Estimates for ideal, clean interfaces

HfC(100)/Sr<sub>3</sub>SiO(010); ML-r2SCAN+rVV10 (remark: this method failed a lab check: work of separation); W<sub>sep</sub> 1.24 J/m²
Mg(0001) on anatase-structured TiO<sub>2</sub>(001); ML-r2SCAN+rVV10 (remark: this method failed a lab check: a work of adhesion's change between two substrates); W<sub>sep</sub> 1.23 J/m²
HfSi(001)/PbSe(111); ML-r2SCAN+rVV10 (remark: this method failed a lab check: work of separation); W<sub>sep</sub> 0.96 J/m²
Ru(0001)/SnTe(100); ML-r2SCAN+rVV10 (remark: this method failed a lab check: work of separation); W<sub>sep</sub> 2.22 J/m²
SiGe(110)/BaF<sub>2</sub>(111); ML-r2SCAN+rVV10; W<sub>sep</sub> 0.65 J/m²
YSe(100)/Mo<sub>3</sub>B<sub>2</sub>(201); ML-r2SCAN+rVV10; W<sub>sep</sub> 1.99 J/m²
I4/mmm OsAl2(001) on Pa-3 ZnSe2(100); ML-r2SCAN+rVV10; W<sub>sep</sub> 1.99 J/m²
CaGeN<sub>2</sub>(001)/BeS(100); ML-r2SCAN+rVV10; W<sub>sep</sub> 1.93 J/m²
CrBr<sub>3</sub>(0001)/Cs<sub>2</sub>GeF<sub>6</sub>(111); ML-r2SCAN+rVV10; W<sub>sep</sub> 0.19 J/m²
Ru<sub>5</sub>Si<sub>3</sub>(100)/KZnF<sub>3</sub>(100); ML-r2SCAN+rVV10 (remark: this method failed a lab check: work of separation); W<sub>sep</sub> 1.02 J/m²
YbIn(110)/Zr<sub>3</sub>AlN(001); ML-r2SCAN+rVV10; W<sub>sep</sub> 2.24 J/m²
Ti<sub>3</sub>AlN(110)/CuAlS<sub>2</sub>(110); ML-r2SCAN+rVV10 (remark: this method failed a lab check: work of separation); W<sub>sep</sub> 2.8 J/m²
Cu<sub>3</sub>Al(001)/AlPO<sub>4</sub>(0001); ML-r2SCAN+rVV10 (remark: this method failed a lab check: work of separation); W<sub>sep</sub> 1.53 J/m²
Zr(0001) on RuO<sub>2</sub>(110); ML-r2SCAN+rVV10 (remark: this method has passed no lab check, and failed one on pairs that react); W<sub>sep</sub> 6.33 J/m²
P42/nmc HfO2(100) on R-3m B6O(01-12); ML-r2SCAN+rVV10; W<sub>sep</sub> 2.74 J/m²
PaAs(100)/Hf<sub>2</sub>Si(001); ML-r2SCAN+rVV10; W<sub>sep</sub> 2.99 J/m²
NaI(110)/RbNdSe<sub>2</sub>(10-14); ML-r2SCAN+rVV10; W<sub>sep</sub> 0.38 J/m²
FeRh(100)/SrTiO<sub>3</sub>(100); ML-r2SCAN+rVV10 (remark: this method failed a lab check: work of separation); W<sub>sep</sub> 2.44 J/m²
Y<sub>3</sub>Ge<sub>4</sub>(001)/SnO<sub>2</sub>(100); ML-r2SCAN+rVV10 (remark: this method failed a lab check: work of separation); W<sub>sep</sub> 2.25 J/m²
Ti<sub>2</sub>InN(0001)/Lu(10-11); ML-r2SCAN+rVV10; W<sub>sep</sub> 3.21 J/m²
HfIr<sub>3</sub>(100)/TbTe(100); ML-r2SCAN+rVV10; W<sub>sep</sub> 3.04 J/m²
MnAs(10-10)/Ir(110); ML-r2SCAN+rVV10; W<sub>sep</sub> 3.78 J/m²
TaO<sub>2</sub>(100)/CdAs<sub>2</sub>(110); ML-r2SCAN+rVV10 (remark: this method failed a lab check: work of separation); W<sub>sep</sub> 0.56 J/m²
Ru(10-10)/TiAlN<sub>2</sub>(001) [rock salt (100)]; ML-r2SCAN+rVV10; W<sub>sep</sub> 3.86 J/m²
Ca(001) on Y<sub>2</sub>SiO<sub>5</sub>(001); ML-r2SCAN+rVV10 (remark: this method failed a lab check: a work of adhesion's change between two substrates); W<sub>sep</sub> 1.26 J/m²
cubic BeSe(111)A/cubic Rb2PtCl6(111); ML-r2SCAN+rVV10; W<sub>sep</sub> 0.7 J/m²
Cmmm Nb5B6(010) on R-3m NaRhO2(0001); ML-r2SCAN+rVV10 (remark: this method failed a lab check: work of separation); W<sub>sep</sub> 0.74 J/m²
R-3 Pd20Te7(11-20) on Fm-3m PbTe(110); ML-r2SCAN+rVV10 (remark: this method failed a lab check: work of separation); W<sub>sep</sub> 1.17 J/m²
Fm-3m NaBr(100) on Fm-3m GeTe(110); ML-r2SCAN+rVV10; W<sub>sep</sub> 0.29 J/m²
Pnma PdGe(111) on P63mc BeO(10-10); ML-r2SCAN+rVV10 (remark: this method failed a lab check: work of separation); W<sub>sep</sub> 0.84 J/m²
NdZn(110)/Cr<sub>2</sub>AlC(0001); ML-r2SCAN+rVV10; W<sub>sep</sub> 3.4 J/m²
TaN(10-10) [P-6m2]/CuGaSe<sub>2</sub>(103); ML-r2SCAN+rVV10 (remark: this method failed a lab check: work of separation); W<sub>sep</sub> 0.56 J/m²